Q: What does ML-DFT (r2SCAN) give for monoclinic BiZn2AlS6 (C2/c)?
A: The effective hole mass is 1.32 m_0.

Task: estimate the ML-r2SCAN+rVV10 result for orthorhombic Cs3RbSe2 (Ibam).
Answer: effective hole mass 2.56 m_0

Task: estimate the ML-DFT (r2SCAN) result for AgO (I41/a).
Answer: effective hole mass 1.59 m_0

Task: estimate the ML-DFT (r2SCAN) result for monoclinic CsBe2(HPO4)(PO4) (Pc).
Answer: effective hole mass 7.9 m_0

Q: What does ML-DFT (r2SCAN) give for monoclinic Cu2(SeO4)F2 (C2/c)?
A: The effective hole mass is 6.8 m_0.

Q: What does ML-r2SCAN+rVV10 give for monoclinic C10H10Cu2O12 (P21/c)?
A: The effective hole mass is 9.7 m_0.

Q: What does ML-DFT (r2SCAN) give for B3Mg2Sb3O14 (P-1)?
A: The effective hole mass is 6.0 m_0.

Task: estimate the ML-DFT (r2SCAN) result for monoclinic BaLu2F8 (C2/m).
Answer: effective hole mass 7.6 m_0

Task: estimate the ML-DFT (r2SCAN) result for hexagonal Ca3C3Te (P-6m2).
Answer: effective hole mass 0.62 m_0

Task: estimate the ML-r2SCAN+U result for trigonal barium manganese tantalate (Ba3MnTa2O9) (P-3m1).
Answer: effective hole mass 3.14 m_0

Task: estimate the ML-DFT (r2SCAN) result for monoclinic Sr2Bi2Se5 (P21/c).
Answer: effective hole mass 0.81 m_0

Q: What does ML-r2SCAN+rVV10 give for trigonal Sr2TeCl2 (P-3m1)?
A: The effective hole mass is 1.32 m_0.

Q: What does ML-r2SCAN+rVV10 give for monoclinic Y2TiSnO6 (P21/m)?
A: The effective hole mass is 1.54 m_0.

Task: estimate the ML-DFT (r2SCAN) result for CuCrZrSe4 (Imma).
Answer: effective hole mass 0.55 m_0

Q: What does ML-r2SCAN+rVV10 give for RbNaSe (P4/nmm)?
A: The effective hole mass is 2.00 m_0.

Task: estimate the ML-r2SCAN+U result for tetragonal NaSr2UF8 (I4/mmm).
Answer: effective hole mass 29.0 m_0

Task: estimate the ML-DFT (r2SCAN) result for rhombohedral Li2MgGe21Se2S24 (R-3m).
Answer: effective hole mass 0.66 m_0

Q: What does ML-r2SCAN+U+rVV10 give for monoclinic EuMnCl4 (P2/m)?
A: The effective hole mass is 23.9 m_0.

Q: What does ML-r2SCAN+rVV10 give for C6H3OAs (Cmce)?
A: The effective hole mass is 3.4 m_0.

Q: What does ML-r2SCAN+rVV10 give for Sr2Al3InBr16 (P2/c)?
A: The effective hole mass is 8.2 m_0.

Q: What does ML-r2SCAN+U give for orthorhombic AgYFe2F8 (Cmmm)?
A: The effective hole mass is 19.0 m_0.

Task: estimate the ML-DFT (r2SCAN) result for orthorhombic NaAm(CO3)2 (Pmc21).
Answer: effective hole mass 16.4 m_0

Task: estimate the ML-DFT (r2SCAN) result for triclinic Rb2Al2O(AsO4)2 (P-1).
Answer: effective hole mass 9.8 m_0

Q: What does ML-r2SCAN+rVV10 give for monoclinic SnAgSbO3 (P21/m)?
A: The effective hole mass is 1.23 m_0.